Approximate values: calculated results with some random noise added.

In the case of Ga for Si in plane 3 (site 4, with 4 Si as neighbours) at a contact of amorphous Ti0.33Si0.67 on Si, sample 2, the ΔSBH for electrons from approximate r2SCAN (VASP, relaxed, k points: 4, spin orbit: False) is 0.39 eV.
The approximate HSE06 result for the E$_b$ for neutral pair from neutral constituents (> 0 is attractive) of a complex of a F-on-O substitution and a Hf-on-Zr substitution in monoclinic zirconium oxide (P2$_1$/c, monoclinic) is -0.1 eV.
For the E$_b$ for neutral pair from neutral constituents (> 0 is attractive) for a complex of a Mg-on-Hf substitution and an Y-on-Hf substitution in baddeleyite-type hafnium dioxide, the approximate HSE06 value is 0.78 eV.
Using approximate r²SCAN, we find that the segregation energy relative to bulk silicon for substitutional As on the Si site at the GaP/Si(001) interface (1.69×10¹⁴ per cm²) is about -0.14 eV.
Estimated ideal work of separation (W$_{sep}$) for Ag(111) on Al-ended Ti2AlN(0001) (211 MAX structure) (approximate r2SCAN+rVV10): about 2.52 J m-2.
The approximate r2SCAN+rVV10 with HSE06 band edges value of the p-type barrier height for the Pt (100)/Ba$_2$OTe (001) interface (remark: this method failed a lab check: a barrier's change between two metals on one substrate) is 2.5 eV.
Checked the approximate r²SCAN ΔE for solute transfer (bulk In$_{0.5}$Ga$_{0.5}$As → bulk In$_{0.5}$Al$_{0.5}$As) for Mg substituting for Al, Ga or In at the In$_{0.5}$Al$_{0.5}$As/In$_{0.5}$Ga$_{0.5}$As(001) interface (1.44×10¹⁴ per cm²) and got about 0.21 eV.
If approximate PBE0 is used for a complex of a Zn-on-Sn substitution and a Zn-on-Sn substitution in rutile tin(IV) oxide (remark: the host may rearrange around Zn_Sn–Zn_Sn(+2); the host may rearrange around Zn_Sn–Zn_Sn(0)), the resulting E(2+/0) - E$_{VBM}$ is 0.3 eV.
In the case of a La/InGaAs$_2$ (001) stack (remark: this method failed a lab check: a barrier's change between two contacts on one III–V crystal; this method failed a lab check: a barrier's change between two nitrides or other such compounds on Si or Ge), the p-type barrier height from approximate r2SCAN with HSE06 band edges is 1.03 eV.
With exchange and correlation described by approximate HSE06, the segregation energy relative to bulk silicon for Na as an interstitial at the interface of Si0.5Ge0.5 on Si(111) (1.95×10¹⁴ per cm²) (remark: the alloy is an ordered stand-in) is about -0.3 eV.
If you need the E(solute at interface) − E(solute in bulk Si$_{0.5}$Ge$_{0.5}$) for an interstitial Li atom at the Si$_{0.5}$Ge$_{0.5}$-on-Si(110) interface (1.19×10¹⁴ per cm²) (remark: the alloy is an ordered stand-in), approximate r²SCAN gives 0.02 eV.
The predicted conduction band offset (ZrO$_2$ relative to SiO$_2$) for tetragonal ZrO$_2$ (001) on SiO$_2$ (110) (I$\bar{4}$2d), using approximate r2SCAN+rVV10 with HSE06 band edges, is about -1.0 eV.
Applied to a complex of a Ga-on-Al substitution and an Al vacancy in alpha-aluminium oxide (R$\bar{3}$c, rhombohedral) (remark: Ga_Al–v_Al can rearrange into a lower defect; v_Al can rearrange into a lower defect), approximate HSE06 gives the E$_b$ for neutral pair from neutral constituents (> 0 is attractive) as about -0.19 eV.
